Predictions of a model fitted to DFT for known or invented materials:

| Compound | Symmetry | Theory | Shear modulus [GPa] |
|---|---|---|---|
| Y4MoTeO12 | P21, no. 4 | ML-r²SCAN | 65 |